ML-r²SCAN+rVV10 with HSE06 band edges gives a film of ZrN(100) (Fm-3m) on GaN(0001)A (P63mc), fit 2 (remark: this method failed a lab check) an n-SBH of 1.31 eV.

ML-r2SCAN predicts that hexagonal HfZr (P63/mmc, hexagonal) has a plasma frequency of 3.72 eV.

ML-r2SCAN predicts that LuGaOSe2 (Pca21) (at 300 K) has an isotopically pure lattice thermal conductivity of 4.9 W/(m·K).

ML-HSE06 gives the (001) surface of orthorhombic CaCeTeO6 (P21212, orthorhombic) (from the bulk band edges) an ionization energy of 7.84 eV.

ML-r2SCAN predicts that triclinic Ca2Si3SnGeO12 (P-1, triclinic) (remark: without LO-TO splitting) has a maximum zone-center phonon frequency (no LO-TO splitting) of 1049 1/cm.

ML-r²SCAN+rVV10 predicts that tetragonal Hf3Si2 (P4/mbm, tetragonal) has an estimated E_g of 0.00 eV.

ML-r²SCAN+rVV10 predicts that La6P2TeSe3 (C2/m) has an incompressibility of 73 GPa.

ML-DD-r²SCANH with spin-orbit coupling predicts that monoclinic C7H8N2S (P21/c, monoclinic) has an estimated E_g of 5.00 eV.

ML-r²SCAN+U gives a neutral O monovacancy (v(O)) in tetragonal ZnV2O4 (I41/a, tetragonal) (μ_O at the O-rich limit) an energy of formation of 5.60 eV.

ML-r2SCAN predicts that the (110) surface of orthorhombic LaPdAlGe (Cmcm, orthorhombic) has a WF of 2.97 eV.

ML-r2SCAN predicts that amorphous Fe46Co39Nb15 (remark: a learned potential made the glass; the modulus is about 15% above a fully relaxed glass's) has a Young's modulus (Y) of 153 GPa.

ML-r²SCAN+rVV10 gives amorphous SiO2-ZrO2-P2O5 (molar ratio 67.8:23:9.3) (remark: a learned potential made the glass) a Young's modulus (Y) of 65 GPa.